Learned estimates of DFT results for materials that may not exist:

With ML-r2SCAN+rVV10, we obtain for Si–Y–O–N glass (24.6 at.% Si, 11.1 at.% Y, 61.1 at.% O and 3.2 at.% N) (remark: a learned potential made the glass) an energy of formation of -3.1 eV/atom.
With ML-r2SCAN+rVV10, we obtain for GePTeSe glass (atomic ratio Ge:P:Te:Se = 16:31:27:26) (remark: a learned potential made the glass) an energy of formation of 0.0 eV/atom.